Machine-learning estimates (not simulated directly):

Calculations on the In0.3125Ga0.6875As0.75Sb0.25/InP interface, coherently strained to (110)-oriented GaSb with ML-HSE06 + spin-orbit coupling (remark: this method failed a lab check) yield a CBO (second layer relative to the first layer) of 0.23 eV.
Calculations on In0.375Al0.625As0.25P0.75/CdS on GaAs(001) with ML-HSE06 + spin-orbit coupling (remark: this method failed a lab check) yield a CBO (second layer relative to the first layer) of -0.83 eV.
Calculations on the Al0.375In0.625P/GaP0.5As0.5 interface, coherently strained to (001)-oriented InP with ML-HSE06 + spin-orbit coupling (remark: this method failed a lab check) yield a CBO (second layer relative to the first layer) of -0.33 eV.
With ML-HSE06 + spin-orbit coupling, we obtain for the AlP/ZnSe0.75S0.25 interface, coherently strained to (001)-oriented GaAs (remark: this method failed a lab check) a CBO (second layer relative to the first layer) of 0.31 eV.